Neural-network predictions for materials that may not exist

Fe3ScLi3Cs3Cl18 [#2] by ML-r2SCAN+rVV10 -> hole mass 8.7 m_e
Ca3Fe2RhO9 [P63mc] by ML-r2SCAN+U -> hole mass 2.59 m_e
Co2La3LiO9 [#150] by ML-r2SCAN+U -> hole mass 4.1 m_e
KGa3Cl8 [C2/m] by ML-r2SCAN+rVV10 -> hole mass 5.9 m_e
PbC5ONH4SBr [#2] by ML-r2SCAN+rVV10 -> hole mass 3.13 m_e
RbBaPS4 [Pnma] by ML-r2SCAN+rVV10 -> hole mass 1.25 m_e
CrBaNaF6 [#149] by ML-r2SCAN+U -> hole mass 41 m_e
HgZn4Te4S [Imm2] by ML-r2SCAN+rVV10 -> hole mass 0.47 m_e